# Surrogate-model predictions for real and hypothetical materials (not first-principles results)

ML-r²SCAN gives NaFe$_{3}$HgPt$_{2}$Au$_{2}$ [C2/m, No. 12] a spin polarization P of the electric current of 57 %.
ML-r2SCAN+rVV10 gives a film of orthorhombic Ag$_{2}$BaSnS$_{4}$(010) on cuprite Cu$_{2}$O(110) an interface dipole of 0.25 eV.
ML-r²SCAN gives ThWB$_{4}$ [Cmmm, No. 65] a Re ε$_{r}$ at 633 nm wavelength of 9.5.
ML-r²SCAN predicts that RhRu$_{2}$Ga$_{2}$ [I4/mmm, No. 139] has an absorptive part of the interband relative permittivity at 3 eV of 17.4.
ML-r²SCAN predicts that Ba$_{3}$Y$_{4}$B$_{9}$C$_{3}$ [Fddd, No. 70] has an elastic stiffness constant C$_{11}$ of 202 GPa.
ML-r²SCAN gives Sb2MoRu [P4mm] a cell volume per atom of 19.9 A^3/atom.
ML-r2SCAN+rVV10 predicts that Pnma IrSi(011) on Fm-3m SrF2(111) has an interface dipole of 1.66 eV.
ML-r2SCAN+rVV10 gives C22H32Br2NiO10 [P1] a net magnetization of 0.038 T.
ML-r2SCAN+rVV10 with HSE06 band edges predicts that interstitial Tl (Tl$_\text{i}$) in TlPd$_{2}$Se$_{3}$ [P-3m1, No. 164] (in the growth limit that most favours this defect) (remark: further charges may be stable) has a formation energy in the +1 charge state with the Fermi level at the valence band maximum of 1.03 eV.
ML-r2SCAN+SOC gives Ba(OLi)$_{2}$ [P2$_{1}$/c, No. 14] a linear spin-splitting coefficient of the conduction band of 0.0000 eV Å.
ML-r²SCAN predicts that LaTaCuSi [Pmmm, No. 47] has a universal anisotropy index A^U of 0.96.
ML-r2SCAN+U predicts that ZnCoGeO$_{4}$ [P4$_{1}$22, No. 91] (evaluated at temperature T = 300 K) has a κ$_{lat}$ (c axis) of 17.1 W/(m·K).
ML-r2SCAN+rVV10 gives a film of antifluorite Na$_{2}$Te(111) on zinc-blende AlSb(111)B an interface dipole of -2.04 eV.
ML-r²SCAN predicts that Ti$_{4}$VAu$_{3}$ [P4/mmm, No. 123] has an imaginary permittivity ε″ at 633 nm of 17.3.
ML-r2SCAN+U gives IrRhO$_{2}$F$_{2}$ [Pmm2, No. 25] (evaluated at temperature T = 300 K) an anharmonic phonon linewidth as a percentage of phonon frequency (weighted by heat capacity) of 0.62.
ML-r²SCAN predicts that Zr3GaAg2 [P4/mmm] has a tensile modulus of 93 GPa.
ML-r²SCAN predicts that CuNiF$_{7}$ [Imma, No. 74] has an α$_{e}$ of 3.18.
ML-r²SCAN gives Rb$_{6}$CaNb$_{2}$O$_{18}$ [Pmc2$_{1}$, No. 26] a Fröhlich coupling constant α for holes of 18.4.
ML-r2SCAN+rVV10 predicts that BaGeBr$_{4}$ [C2/m, No. 12] has an energy separation to the next conduction band of 0.86 eV.
ML-r2SCAN+rVV10 shifted to the HSE06 gap gives MgSnAs$_{2}$ [P-4m2, No. 115] a double refraction for 589 nm light of 0.135.
ML-r²SCAN predicts that ordered HfMgGe$_{0.5}$Si$_{0.5}$ [Pmn2$_{1}$, No. 31] has a cohesive energy (E$_{coh}$) of 4.56 eV atom⁻¹.
ML-r2SCAN+rVV10 predicts that a-Sb–Te–S (31 at.% Sb, 32 at.% Te and 37 at.% S) (remark: a learned potential made the glass) has a mean bond distance of 2.643 angstrom.
ML-r2SCAN+rVV10 predicts that GdPo [Fm-3m] has a 700–1350 nm absorption cross section per volume of a sphere in water in the small-particle limit of 15.5 μm²/μm³.
ML-r²SCAN gives Pa$_{2}$Ni$_{3}$Co [Pmna, No. 53] a net magnetization of 0.027 T.